Formula, Method, Remark, W_sep (unrelaxed) [J m⁻²]
Ag3Os on amorphous Al2O3, ML-DFT-r2SCAN, a learned potential made the glass, 0.59